Estimates, from a fitted model

FeAsTe0.2S0.8, ML-estimated characteristic Debye temperature: 530 kelvins (RT)
As for Cs2As2H2O7, its ML-estimated Debye characteristic temperature is 217 K.
Na1.76Al0.98Si0.24Mg0.014 is characterized by an ML-estimated Debye characteristic temperature of 532 K.
Near room temperature, the ML-estimated θ_D of Nb0.08Mo0.92B2 is 792 K.
Bear in mind that Sb0.98P0.02 has an ML-estimated Debye temperature of 203 K.
Among its properties, Zr2SnP has an ML-estimated Debye temperature Θ_D of 343 kelvins.
The material of interest, YFeS3, has an ML-estimated Debye temperature of 303 K.